Estimates from a network trained on simulations for known or invented materials (not simulated directly):

| Formula | Space group | System | Functional | E_vac − E_F [eV] |
|---|---|---|---|---|
| Y2 Zn1 | #225 | (331) surface plane | ML-r²SCAN+rVV10 | 3.31 |
| Co1 Fe3 Nb2 | #166 | (0001) surface plane | ML-r²SCAN | 4.00 |
| FeZn | Pm-3m | (221) surface | ML-r²SCAN | 4.30 |
| Ca2 Ge1 Pd2 | #15 | (110) surface plane | ML-r²SCAN | 2.46 |
| Ir1 O3 | #227 | (100) surface plane | ML-r²SCAN | 6.86 |
| Al4 Au1 Fe5 Pd2 | #123 | (111) surface plane | ML-GGA-PBEsol | 4.53 |
| Th4GeAs3 | Cmmm | (021) surface | ML-r²SCAN+rVV10 | 3.29 |
| Ge1 Ir1 Sc1 | #62 | (201) surface plane | ML-r²SCAN | 3.93 |
| Pd4 S1 Sc5 | #87 | (310) surface plane | ML-r²SCAN+rVV10 | 3.58 |
| Ca1 Ge1 Sn3 | #129 | (100) surface plane | ML-r²SCAN | 3.91 |
| Cu2 P1 S3 | #44 | (100) surface plane | ML-r²SCAN | 5.55 |
| B1 Pt1 Zr1 | #189 | (10-11) surface plane | ML-r²SCAN | 3.55 |